Machine-learning estimates, not calculations

cubic ZnGa₂O₄(111) covered by ferroelectric orthorhombic HfO₂(210) / ML-r2SCAN+rVV10 / work of separation (WoS) 2.3 J/m2
B2 VTc(110) covered by cubic SrPd₂(100) / ML-r2SCAN+rVV10 / work of separation (WoS) 3.1 J/m2
Im-3m Ta(100) on Pnma YF3(010) / ML-r2SCAN+rVV10 (remark: this method failed a lab check: work of separation) / work of separation (WoS) 0.9 J/m2
Fm-3m Co2MnGa(100) on Fm-3m TiN(100) / ML-r2SCAN+rVV10 / work of separation (WoS) 2.9 J/m2
trigonal Ta₂C(0001) covered by orthorhombic W₂C(010) / ML-r2SCAN+rVV10 / work of separation (WoS) 5.7 J/m2
Cmcm NbB(111) on P21/c Pb2O3(10-2) / ML-r2SCAN+rVV10 (remark: this method failed a lab check: work of separation) / work of separation (WoS) 3.3 J/m2
chalcopyrite AgInTe₂(001) covered by cubic BaMoO₃(100) / ML-r2SCAN+rVV10 (remark: this method failed a lab check: work of separation) / work of separation (WoS) 0.9 J/m2
pyrite-type CuS₂(100) covered by A15 Nb₃Te(100) / ML-r2SCAN+rVV10 / work of separation (WoS) 3.7 J/m2
cubic TbNiSb(110) covered by cubic InSb(110) / ML-r2SCAN+rVV10 / work of separation (WoS) 1.6 J/m2
tetragonal V₅Si₃(100) covered by tetragonal W₅Si₃(100) / ML-r2SCAN+rVV10 / work of separation (WoS) 5.9 J/m2
tetragonal K₂PtCl₄(201) covered by triclinic HfZrO₄(101) [baddeleyite (-101)] / ML-r2SCAN+rVV10 / work of separation (WoS) 0.5 J/m2
R-3m Ti5Al2C3(0001) on I4/mcm Co2B(110) / ML-r2SCAN+rVV10 / work of separation (WoS) 5 J/m2
cubic YbHg(111) covered by hexagonal AuSn(101̄1) / ML-r2SCAN+rVV10 / work of separation (WoS) 2.2 J/m2
Ni(111) on MgWO4(010) (wolframite structure) / ML-r2SCAN+rVV10 (remark: this method failed a lab check: a work of adhesion's change between two substrates) / interfacial cleavage energy 0.9 J/m2
δ-ZnCl₂(010) covered by tetragonal CdZnTe₂(001) [zincblende (100)] / ML-r2SCAN+rVV10 / work of separation (WoS) 0.7 J/m2
rhombohedral Bi₂Te₂Se(0001) covered by rhombohedral Bi₂Te₃(0001) / ML-r2SCAN+rVV10 / work of separation (WoS) 0.3 J/m2